amorphous 31.1Al2O3·20.5B2O3·30.3SiO2·18.2TiO2 by ML-r²SCAN+rVV10 (remark: a learned potential made the glass) → formation energy -2.97 eV/atom
a-Al18Zr12Si4B66 by ML-r2SCAN (remark: a learned potential made the glass) → formation energy -0.21 eV/atom
a-Ta9N91 by ML-r2SCAN (remark: a learned potential made the glass) → formation energy -0.59 eV/atom
a-Hf0.63Y0.37O1.682N0.089 by ML-r²SCAN+rVV10 (remark: a learned potential made the glass) → formation energy -3.68 eV/atom
amorphous Ge18Se37S45 by ML-r²SCAN+rVV10 (remark: a learned potential made the glass) → formation energy -0.09 eV/atom
a-Si0.57Ca0.36Al0.07O1.269N0.224 by ML-r²SCAN+rVV10 (remark: a learned potential made the glass) → formation energy -2.87 eV/atom
amorphous 46.6SiO2·39.8HfO2·13.6La2O3 by ML-r²SCAN+rVV10 (remark: a learned potential made the glass) → formation energy -3.44 eV/atom
amorphous 57.8TiO2·26.6TeO2·8.1Ga2O3·7.5Al2O3 by ML-r²SCAN+rVV10 (remark: a learned potential made the glass) → formation energy -2.61 eV/atom
amorphous 84Nb2O5·16Sc2O3 by ML-r²SCAN+rVV10 (remark: a learned potential made the glass) → formation energy -2.98 eV/atom
a-Ge81Sb19 by ML-r²SCAN+rVV10 (remark: a learned potential made the glass) → formation energy 0.20 eV/atom
amorphous Zn69Sn25In6 oxide by ML-r²SCAN+rVV10 (remark: a learned potential made the glass) → formation energy -1.64 eV/atom
amorphous Ge39Se55Mg6 by ML-r²SCAN+rVV10 (remark: a learned potential made the glass) → formation energy -0.26 eV/atom
amorphous 48.8ZnO·19Al2O3·32.1WO3 by ML-r²SCAN+rVV10 (remark: a learned potential made the glass) → formation energy -2.33 eV/atom
amorphous Sn53Ge47 oxide by ML-r²SCAN+rVV10 (remark: a learned potential made the glass) → formation energy -1.68 eV/atom
amorphous Hf47Nb44Co6Si3 oxide by ML-r²SCAN+rVV10 (remark: a learned potential made the glass) → formation energy -3.21 eV/atom
amorphous 34.8P2O5·29.6La2O3·26.1SiO2·9.6B2O3 by ML-r²SCAN+rVV10 (remark: a learned potential made the glass) → formation energy -3.04 eV/atom